Surrogate-model predictions for known or invented materials (not first-principles results).

## monoclinic SbSeTc in P21/c
ML-HSE06 results
optical polarizability: 12.5 Å³ per formula unit

## tetragonal Cu2Mo2O5Sc2Sr3 in I4/mmm
ML-HSE06 results
optical polarizability: 30.8 Å³ per formula unit

## tetragonal CoLaOS in P4/nmm
ML-r²SCAN results
optical polarizability: 11.8 Å³ per formula unit

## Sr20As3P9F4 in Pm
ML-HSE06 results
optical polarizability: 85 Å³ per formula unit

## Ca2Ta2O7 in P21
ML-r²SCAN results
optical polarizability: 17.3 Å³ per formula unit

## triclinic C10H7BrN2O2 in P-1
ML-HSE06 results
optical polarizability: 21.8 Å³ per formula unit

## triclinic Hf2Ho2Mn2O11Rb2Te in P-1
ML-HSE06 results
optical polarizability: 34.5 Å³ per formula unit

## Ca3RaMg4F16 in Cm
ML-HSE06 results
optical polarizability: 19.8 Å³ per formula unit

## Mg2ZnTe3 in C2/m
ML-HSE06 results
optical polarizability: 27.2 Å³ per formula unit

## K3Er(PO4)2 in P-3m1
ML-HSE06 results
optical polarizability: 16.9 Å³ per formula unit

## monoclinic BiCa2GaO6 in P21/c
ML-r²SCAN results
optical polarizability: 15.8 Å³ per formula unit

## trigonal As2F2O6Ti in P-3m1
ML-HSE06 results
optical polarizability: 14.5 Å³ per formula unit

## triclinic AlGe5N7S2Sr in P1
ML-HSE06 results
optical polarizability: 30.7 Å³ per formula unit

## monoclinic Cs2F8Zn3 in C2/m
ML-HSE06 results
optical polarizability: 15.1 Å³ per formula unit

## monoclinic CaMnO8V2 in C2/m
ML-HSE06 results
optical polarizability: 20.0 Å³ per formula unit

## cubic As2Cd3Mo2O22Pu3 in P-43m
ML-r2SCAN and HSE06 results
optical polarizability: 47.9 Å³ per formula unit

## SnAs2S6 in R3
ML-HSE06 results
optical polarizability: 31.8 Å³ per formula unit

## orthorhombic magnesium germanium nitride in Cmce
ML-HSE06 results
optical polarizability: 5.88 Å³ per formula unit

## calcium vanadate fluorapatite (Ca5V3O12F)
ML-r²SCAN results
optical polarizability: 29.7 Å³ per formula unit

## tetragonal CoMnO10Te4 in P42/nbc
ML-HSE06 results
optical polarizability: 29.6 Å³ per formula unit

## Sn3Bi4RuO14 in P-3m1
ML-HSE06 results
optical polarizability: 43.6 Å³ per formula unit

## SrBaGeO4 in P212121
ML-r²SCAN results
optical polarizability: 11.6 Å³ per formula unit

## triclinic CaO7P2Zn in P-1
ML-r²SCAN results
optical polarizability: 11.4 Å³ per formula unit

## rhombohedral O12Rb2TiW3 in R-3m
ML-HSE06 results
optical polarizability: 31.8 Å³ per formula unit

## NASICON-type NaO12P3Sn2 in R-3
ML-HSE06 results
optical polarizability: 19.8 Å³ per formula unit

## rhombohedral B4Co3O12Ru in R32
ML-HSE06 results
optical polarizability: 25.0 Å³ per formula unit

## Hf3Sc3Si3N11 in Cmcm
ML-r²SCAN results
optical polarizability: 35.4 Å³ per formula unit

## monoclinic Ca2Li4MgP6Si2 in C2/m
ML-HSE06 results
optical polarizability: 42.0 Å³ per formula unit

## triclinic CdCl2H16La10O4S4 in P-1
ML-HSE06 results
optical polarizability: 70 Å³ per formula unit

## monoclinic BiCa2O6Ta in C2/m
ML-HSE06 results
optical polarizability: 18.1 Å³ per formula unit

## rhombohedral calcium bromide in R-3m
ML-HSE06 results
optical polarizability: 9.2 Å³ per formula unit

## triclinic F8In2LiNa in P-1
ML-HSE06 results
optical polarizability: 9.9 Å³ per formula unit